Values estimated by a neural network for possibly hypothetical materials (not simulated directly)

Calculations on glassy La-doped SiO₂ (16 cation % La) with an ML model of a learned potential yield a ρ of 2.84 g cm⁻³.
Calculations on monoclinic V₃Cu₃As₄P₂O₂₄ (P2₁/m) with ML-hybrid DFT (HSE06) yield an electronic part of the relative permittivity (εel) of 3.52.